Estimates, from a fitted model

For each compound: ML-estimated shear modulus [GPa]; ML-estimated total thermal conductivity [W/(m K)]; ML-estimated melting point T_m [kelvin]; ML-estimated bulk modulus [GPa]; ML-estimated Debye characteristic temperature [K]
Ti3Ge0.25Si0.75N is 110 13.9 2231 180 562
Rb2Ho3 is 6.0 3.18 918 13 115
Mg0.68Co6.32Ir0.88Pd0.12 is 77 34.9 1531 170 394
BaNi(CS3)2 is 15 1.26 1070 30 243
OBr0.94Cl0.06N is 5.1 1.75 273 9 148
Mn2GaB2 is 90 11.6 1546 130 564
Ti0.5Tb0.5C0.98 (Fm-3m, cubic) is 110 18.3 2592 170 579
rock-salt thulium monophosphide is 66 9.6 2932 100 344